Surrogate-model predictions

## calcium difluoride (CaF2) (Fm-3m), K diffusing interstitially, fluorite-type, +1 charge state
ML-HSE06 results
migration barrier: 1.99 eV

## monoclinic zirconium(IV) oxide (P21/c), defect pair of C replacing O and Li replacing Zr
estimated HSE06 results
binding energy of the complex (positive if bound) for C_O^2+ + Li_Zr^3- ⇌ (C_O–Li_Zr)^-: 2.59 eV

## ferroelectric orthorhombic hafnium(IV) oxide, defect pair of In replacing Hf and Na replacing Hf
ML-predicted HSE06 results
remark: shallow levels aren't counted
(-/2-) level relative to the valence band maximum: 1.26 eV

## alpha-Al2O3 (R-3c), F on O's site next to K on Al's site
ML-predicted HSE06 results
binding energy of the complex (positive if bound) for F_O^+ + K_Al^- ⇌ (F_O–K_Al)^0: 1.5 eV